Approximate values from a learned model:

ML-HSE06 with spin–orbit coupling gives InP/GaAs0.3125Sb0.6875 on GaAs(001) an estimated energy gap of InP of 1.41 eV.
ML-HSE06 with spin–orbit coupling predicts that the Al0.3125In0.6875P/MgTe0.0625Se0.9375 interface, strained to GaAs (110) has an estimated energy gap of In0.6875Al0.3125P of 2.02 eV.
ML-HSE06 with spin–orbit coupling gives the In0.9375Al0.0625As0.875Sb0.125/AlSb interface, strained to AlP0.125Sb0.875 (001) an estimated energy gap of In0.9375Al0.0625As0.875Sb0.125 of 0.226 eV.
ML-HSE06 with spin–orbit coupling gives the Ga0.4375In0.5625P/Zn0.5Hg0.5Se interface, strained to InP (001) an estimated energy gap of In0.5625Ga0.4375P of 1.39 eV.
ML-HSE06 with spin–orbit coupling gives the Cd0.5625Hg0.4375S/Ga0.5In0.5P interface, strained to InP (001) an estimated energy gap of Hg0.4375Cd0.5625S of 1.24 eV.
ML-HSE06 with spin–orbit coupling gives the Ga0.4375Al0.5625Sb/In0.5Al0.5As0.75Sb0.25 interface, strained to InAs (110) an estimated energy gap of Al0.5625Ga0.4375Sb of 1.14 eV.
ML-HSE06 with spin–orbit coupling predicts that the GaP0.875As0.125/In0.125Al0.875As0.4375P0.5625 interface, strained to GaAs0.5P0.5 (001) has an estimated energy gap of GaAs0.125P0.875 of 1.93 eV.
ML-HSE06 with spin–orbit coupling gives the Ge0.5Si0.5/Mg0.875Zn0.125S interface, strained to GaAs (001) an estimated energy gap of Si0.5Ge0.5 of 0.95 eV.
ML-HSE06 with spin–orbit coupling gives the Al0.0625In0.9375P/In0.375Al0.25Ga0.375As interface, strained to InAs0.5P0.5 (001) an estimated energy gap of In0.9375Al0.0625P of 1.29 eV.
ML-HSE06 with spin–orbit coupling gives GaAs/In0.0625Al0.9375P on GaAs(001) an estimated energy gap of GaAs of 1.30 eV.
ML-HSE06 with spin–orbit coupling predicts that the Mg0.875Hg0.125S/Ga0.3125Al0.6875As interface, strained to In0.3125Al0.6875P (110) has an estimated energy gap of Hg0.125Mg0.875S of 3.40 eV.
ML-HSE06 with spin–orbit coupling gives the Al0.3125Ga0.6875As0.625P0.375/AlP0.75As0.25 interface, strained to GaAs (001) an estimated energy gap of Al0.3125Ga0.6875As0.625P0.375 of 1.87 eV.
ML-HSE06 with spin–orbit coupling gives the Zn0.25Mg0.75S0.5625Se0.4375/MgS interface, strained to In0.25Al0.75P (001) an estimated energy gap of Zn0.25Mg0.75S0.5625Se0.4375 of 3.45 eV.
ML-HSE06 with spin–orbit coupling gives the MgS/Ga0.375Al0.625As interface, strained to InP (001) an estimated energy gap of MgS of 3.97 eV.
ML-HSE06 with spin–orbit coupling gives the AlP0.5As0.5/AlP0.4375As0.5625 interface, strained to GaAs (001) an estimated energy gap of AlAs0.5P0.5 of 1.91 eV.
ML-HSE06 with spin–orbit coupling gives the GaSb/Al0.25Ga0.75As0.25Sb0.75 interface, strained to InP (001) an estimated energy gap of GaSb of 0.65 eV.